# Learned estimates of DFT results for possibly hypothetical materials

Within ML-HSE06, Sr2AlOsO6 in Fm-3m is found to have a predicted band gap of 1.9 eV.